Values estimated by a neural network for real and hypothetical materials (not calculations).

ML-r²SCAN run on hexagonal Sc3CuPtIn3 (space group P-6, no. 174) finished: vF,rms = 4.9 ×10⁵ m/s